Estimated by a model fitted to DFT

{"compound": "ferroelectric orthorhombic HfO2", "system": "extra, interstitial Li atom beside Ta on the Hf site", "method": "estimated HSE06", "binding energy (positive if they attract) (Ta_Hf(-4) + Li_i(+1) → Ta_Hf–Li_i(-3)) [eV]": 1.53}
{"compound": "theta-Al2O3", "space_group": "C2/m", "system": "single Ti atom replacing Al with Ge substituting for Al as its nearest neighbour", "method": "surrogate HSE06", "binding energy (positive if they attract) (Ge_Al(+1) + Ti_Al(+1) → Ge_Al–Ti_Al(+2)) [eV]": -0.52}